{"compound": "trigonal AgLaO8Se2", "space_group": "P-3m1", "method": "ML-r²SCAN", "hole mass [m_e]": 9.7}
{"compound": "tetragonal O6Sc2Sr3", "space_group": "I4/mmm", "method": "an ML model of a calculation of effective masses (r²SCAN on HSE06's structure, without spin-orbit coupling)", "mean hole mass [mₑ]": 1.38}
{"compound": "La2O2Se", "space_group": "P2221", "method": "ML-r²SCAN", "hole mass [m_e]": 1.51}
{"compound": "C7H6CuN5", "space_group": "P21", "method": "ML-r²SCAN+rVV10", "hole mass [m_e]": 8.9}
{"compound": "monoclinic Cs2Hg2PbTe4", "space_group": "C2/m", "method": "ML-r²SCAN+rVV10", "hole mass [m_e]": 0.75}
{"compound": "tetragonal Mo2O8RbY", "space_group": "I-4m2", "method": "ML-r²SCAN", "hole mass [m_e]": 4.6}
{"compound": "triclinic C8H6O2N2S4", "space_group": "P-1", "method": "ML-r²SCAN+rVV10", "hole mass [m_e]": 3.4}
{"compound": "orthorhombic F9SbSn3", "space_group": "Pbcm", "method": "ML-r²SCAN", "hole mass [m_e]": 2.70}
{"compound": "rhombohedral H6IrMgNa", "space_group": "R-3m", "method": "ML-r²SCAN+rVV10", "hole mass [m_e]": 4.1}
{"compound": "Tl2Se3", "space_group": "C2/c", "method": "ML-r²SCAN+rVV10", "hole mass [m_e]": 0.65}
{"compound": "KH2TeF5", "space_group": "P21", "method": "ML-r²SCAN+rVV10", "hole mass [m_e]": 7.6}
{"compound": "trigonal BaO2Rb2", "space_group": "P-3m1", "method": "ML-r²SCAN+rVV10", "hole mass [m_e]": 2.87}
{"compound": "monoclinic ErI4Tl", "space_group": "C2/c", "method": "ML-r²SCAN+rVV10", "hole mass [m_e]": 0.99}
{"compound": "monoclinic I6In3KNa2", "space_group": "C2/m", "method": "ML-r²SCAN+rVV10", "hole mass [m_e]": 1.15}
{"compound": "AgCr2F7", "space_group": "C2/c", "method": "ML-r²SCAN", "hole mass [m_e]": 12.7}
{"compound": "tetragonal Ba2ClKS4Sn", "space_group": "I4/mcm", "method": "ML-r²SCAN+rVV10", "hole mass [m_e]": 1.52}
{"compound": "tetragonal Br5Cs2FRe", "space_group": "I4mm", "method": "ML-r²SCAN+rVV10", "hole mass [m_e]": 3.3}
{"compound": "orthorhombic Cl3Cs2LiO12", "space_group": "Pnma", "method": "ML-r²SCAN", "hole mass [m_e]": 20.0}
{"compound": "triclinic B3BrK3O10Pr3", "space_group": "P-1", "method": "ML-r²SCAN+rVV10", "hole mass [m_e]": 4.5}
{"compound": "B10H11N3O2S", "space_group": "Cc", "method": "ML-r²SCAN+rVV10", "hole mass [m_e]": 10.4}
{"compound": "ThSc2ZnAg2F16", "space_group": "P1", "method": "ML-r²SCAN", "hole mass [m_e]": 12.7}
{"compound": "Hg3PBr3", "space_group": "Pm-3m", "method": "ML-r²SCAN+rVV10", "hole mass [m_e]": 0.52}
{"compound": "orthorhombic C3H2N6O2", "space_group": "Cmcm", "method": "ML-r²SCAN+rVV10", "hole mass [m_e]": 5.5}
{"compound": "kesterite Cu2GeTe4Zn", "method": "ML-r²SCAN+rVV10", "hole mass [m_e]": 0.42}